| Formula | Space group | Theory | Interband ε2 (1.5 eV) |
|---|---|---|---|
| ordered Ba₀.₇₅Sr₀.₂₅Mg₂ | P3m1 | ML-r2SCAN | 16.7 |
| RhMgCa₂ | P2₁/m | ML-r2SCAN | 16.4 |
| Co₈GaZr₂PuI₂ | F-43m | ML-r2SCAN | 26.9 |
| Mg₂CsK₃F₉ | P-3m1 | ML-r2SCAN | 0.426 |
| Sr5CaAu6 | Immm | ML-r2SCAN | 3.85 |
| LaNi2Ru | P4/ncc | ML-r2SCAN | 35.0 |
| Ir₃MnSc₄ | P4/mmm | ML-r2SCAN | 24.9 |
| Ba3Mg2In | Cmmm | ML-r2SCAN | 13.9 |
| Pt₆Pd₉In₂Y₄Ca | P-3m1 | ML-r2SCAN | 23.0 |
| Sc₂SbSe | Pnma | ML-r2SCAN | 9.6 |
| Ga₂NiZr | I4mm | ML-r2SCAN | 27.6 |
| Ga₂Rh₅Th | I4/mmm | ML-r2SCAN | 29.3 |
| Al₅Y | P-62m | ML-r2SCAN | 50.0 |
| Hf₂BC | R-3m | ML-r2SCAN | 14.7 |
| Cu₃CoSr | P-6m2 | ML-r2SCAN | 19.9 |
| Zr2AuAl3 | P63/mmc | ML-r2SCAN | 23.3 |